Compound; Space group; Theory; Result
AuSi2 (gold silicide); P4332; ML-r2SCAN meta-GGA; longitudinal acoustic velocity 4.47 km/s
Ca2LaMgN (calcium lanthanum magnesium nitride); P4/mmm; ML-r²SCAN+rVV10; lowest-energy plasmon 9.6 eV
intermetallic Mg3AgIn; C2/m; ML-r2SCAN meta-GGA; imaginary part of the interband dielectric function at 0.75 eV 56
intermetallic NiPdZn2; P4/mmm; ML-r2SCAN meta-GGA; imaginary part of the interband dielectric function at 1.25 eV 17.9